Machine-learning estimates, not calculations

Task: estimate the estimated r2SCAN+rVV10 result for a film of tetragonal Co2B (101) on rhombohedral RbTmO2 (0001) (remark: this method failed a lab check: work of separation).
Answer: W_sep 0.4 J m-2

Q: What does estimated r2SCAN+rVV10 give for I4/mmm TiGa3(001) on P4/nmm ThOSe(001) (remark: this method failed a lab check: work of separation)?
A: The W_sep is 0.8 J m-2.

Q: What does estimated r2SCAN+rVV10 give for a film of cubic Mo3Ge (100) on cubic CsHgF3 (100) (remark: this method failed a lab check: work of separation)?
A: The W_sep is 3.2 J m-2.

Q: What does estimated r2SCAN+rVV10 give for a film of zircon-type HfSiO4 (100) on cubic PbSe (110)?
A: The W_sep is 0.9 J m-2.

Task: estimate the estimated r2SCAN+rVV10 result for a film of tetragonal Ti2N (110) on trigonal Zr5Te6 (10-10).
Answer: W_sep 2.5 J m-2

Task: estimate the estimated r2SCAN+rVV10 result for Tl(0001) on B-ended VB2(0001) (aluminium diboride structure) (remark: this method has passed no lab check, and failed one on pairs that react).
Answer: W_sep 1.6 J m-2

Task: estimate the estimated r2SCAN+rVV10 result for a film of hexagonal ZrNi3 (10-10) on tetragonal Sr2Nb5O9 (001).
Answer: W_sep 2.2 J m-2

Task: estimate the estimated r2SCAN+rVV10 result for a film of hexagonal Re (0001) on palmierite-type Sr3V2O8 (0001) (remark: this method failed a lab check: work of separation).
Answer: W_sep 0.9 J m-2